These calculated values have been blurred a little, so none is exact.

Q: What is the approximate r²SCAN migration barrier along [0 0 1] for Hf hopping between interstitial positions in Al2O3 (No. 167, corundum, q=+2)? A: about 2.92 eV.
Evaluating the migration barrier along [0 0 1] for Au hopping between interstitial positions in ZrSiO4 (No. 141, zircon-type, q=-1) with approximate HSE gives 0.63 eV.
For Pt hopping between interstitial positions in YF3 (No. 62, orthorhombic, q=+2), approximate HSE gives the migration barrier along [0 1 0] as 1.56 eV.
For the migration barrier along [0 0 1] of Au hopping between interstitial positions in Si2N2O (No. 36, orthorhombic, q=+1), approximate HSE yields 0.33 eV.
The approximate r²SCAN prediction for the ΔEm for 3D migration of N hopping between interstitial positions in ZnTe (No. 216, zinc-blende, q=0, unpaired electrons: 1) (remark: The search reached its limit of time before it had tried every likely hop, so a lower path is likelier than usual) is 1.24 eV.
For Si hopping between interstitial positions in CdTe (No. 216, zinc-blende, q=+2), approximate HSE gives the ΔEm for 3D migration as about 0.8 eV.
According to approximate HSE, the ΔEm for 3D migration for V_As-mediated Se_As diffusion in GaAs (No. 216, zinc-blende, q=-2) equals 2.97 eV.
For a system consisting of W hopping between interstitial positions in SnO2 (No. 136, rutile, q=+3, unpaired electrons: 1) (remark: r2SCAN's barrier changed by +0.36 eV from the smaller supercell to the larger, so it may not be converged in the cell's size; In r2SCAN, at the lowest form, a mostly filled level lies 0.40 eV above the host's conduction edge, so with that method's gap the defect may not hold this charge there), the approximate r²SCAN barrier to migration along the (0 0 1) plane is about 2.18 eV.
The ΔEm for 3D migration that approximate HSE assigns to Mo hopping between interstitial positions in GaP (No. 216, zinc-blende, q=0) (remark: If the spin changes on the way, to 4 unpaired electrons, the barrier in r2SCAN could be as low as 1.72 eV; If the spin changes on the way, to 4 unpaired electrons, the barrier in HSE06 could be as low as 1.74 eV; If the spin changes on the way, to 2 unpaired electrons, the barrier in r2SCAN in the smaller cell could be as low as 2.10 eV) is about 3.15 eV.
Approximate r²SCAN ΔEm for 3D migration for Be hopping between interstitial positions in Sc2O3 (No. 206, bixbyite, q=+2): 1.63 eV.
